Surrogate-model predictions

Within ML-predicted HSE06, Coᵢ–Hᵢ in monoclinic HfO₂ (#14) is found to have an association energy (> 0 is attractive) for Coᵢ⁺ + Hᵢ⁺ ⇌ (Coᵢ-Hᵢ)²⁺ of -0.01 eV. Within surrogate HSE06, Nb_C–Nᵢ in 4H-SiC is found to have an association energy (> 0 is attractive) for Nb_C⁺ + Nᵢ⁺ ⇌ (Nb_C-Nᵢ)²⁺ of 0.46 eV.